Task: estimate the ML-r2SCAN+rVV10 result for I4/mmm TiGa3(001) on Cmcm ZrSi(111).
Answer: contact potential Vc 0.08 eV

Q: What does ML-r2SCAN+rVV10 give for cubic Ca2InSb13 in Fm-3m?
A: The R(650 nm) is 77.0 %.

Q: What does ML-r2SCAN+rVV10 give for monoclinic Ba6CaO2 in C2/m?
A: The maximum Drude plasma frequency is 1.61 eV.

Task: estimate the ML-r2SCAN result for hexagonal BaZnGa in P-6m2.
Answer: atomic volume 28.8 Å³/atom